| formula | space group | method | remark | result |
|---|---|---|---|---|
| trigonal Gd$_{2}$TeSe$_{5}$ | P-3m1, #164 | ML-r2SCAN+rVV10 | - | formation energy per atom -1.27 eV per atom |
| In$_{0.25}$Al$_{0.25}$Ga$_{0.5}$As$_{0.25}$Sb$_{0.75}$/AlAs$_{0.5625}$Sb$_{0.4375}$ heterostructure (substrate: GaAs(001)) | - | ML-HSE06 with spin–orbit coupling | this method failed a lab check | E$_{v}$(In$_{0.25}$Al$_{0.25}$Ga$_{0.5}$As$_{0.25}$Sb$_{0.75}$) - E$_{v}$(AlAs$_{0.5625}$Sb$_{0.4375}$) 0.78 eV |